single-layer WS<sub>2</sub> on a NiTe<sub>2</sub> electrode by ML-r²SCAN+rVV10 with HSE06 band edges (remark: this method failed a lab check) → electron injection barrier 0.84 eV
monolayer MoSSe (S side down) on Pb(111) by ML-r²SCAN+rVV10 with HSE06 band edges (remark: this method failed a lab check) → electron injection barrier 0.24 eV
monolayer phosphorene on Nb2CS2 by ML-r²SCAN+rVV10 with HSE06 band edges (remark: this method failed a lab check) → electron injection barrier 1.31 eV
single-layer PtS<sub>2</sub> on a NiAl(110) electrode by ML-r²SCAN+rVV10 with HSE06 band edges (remark: this method failed a lab check) → electron injection barrier 1.22 eV
single-layer ZrNCl on a Tl(0001) electrode by ML-r²SCAN+rVV10 with HSE06 band edges (remark: this method failed a lab check) → electron injection barrier 0.10 eV
single-layer GaSe on a Rh(100) electrode by ML-r²SCAN+rVV10 with HSE06 band edges (remark: this method failed a lab check) → electron injection barrier 1.09 eV
single-layer InSe on a Ru(0001) electrode by ML-r²SCAN+rVV10 with HSE06 band edges (remark: this method failed a lab check) → electron injection barrier 0.46 eV
single-layer WS<sub>2</sub> on a PtTe<sub>2</sub> electrode by ML-r²SCAN+rVV10 with HSE06 band edges (remark: this method failed a lab check) → electron injection barrier 0.61 eV